# Output of a DFT surrogate for materials that may not exist

CrTaB₂ (No. 38)
functional: ML-r2SCAN meta-GGA
absorptive part of the interband relative permittivity at 2 eV: 18.9

Co₂Mn₂Sr₃P₄ (No. 164)
functional: ML-r2SCAN meta-GGA
average volume per atom: 20.0 Å3/atom

Ba₃Ge₂O₇ (No. 139)
functional: ML-HSE06 hybrid DFT
optical polarizability: 19.3 Å³ per formula unit

Cu₂MgAs₂O₈ (No. 149)
functional: ML-r²SCAN and HSE06
highest figure of merit for piezoelectric energy harvesting: 0.62 GPa

Na₂CsH₃S₃ (No. 166)
functional: ML-r²SCAN+rVV10 shifted to the HSE06 gap
predicted absorption edge offset above Eg: 0.115 eV

CoIrLa₄ (No. 216)
functional: ML-r2SCAN meta-GGA
longitudinal sound velocity: 2.80 km/s

Mg8AuSn2 (Immm)
functional: ML-r2SCAN meta-GGA
average interband contribution to Im(ε) in the 800–2500 nm range: 34.8

K2Cs2HgBr6 (C2/m)
functional: ML-r²SCAN+rVV10
atomisation energy per atom including spin-orbit effects: 2.64 eV per atom